Surrogate-model predictions

Task: estimate the surrogate r2SCAN+rVV10 result for monoclinic MoO2(010) on β-Ta2N(10-10).
Answer: ideal work of separation (W_sep) 3.16 J/m^2

Q: What does surrogate r2SCAN+rVV10 give for F-43m ScNiBi(110) on Pnma LaYO3(001)?
A: The ideal work of separation (W_sep) is 2.03 J/m^2.

Task: estimate the surrogate r2SCAN+rVV10 result for orthorhombic Ru2Si(010) on antiperovskite K3AuO(110) (remark: this method failed a lab check: work of separation).
Answer: ideal work of separation (W_sep) 0.71 J/m^2

Task: estimate the surrogate r2SCAN+rVV10 result for trigonal Ta2C(01-11) on monoclinic Co2Al9(101).
Answer: ideal work of separation (W_sep) 3.58 J/m^2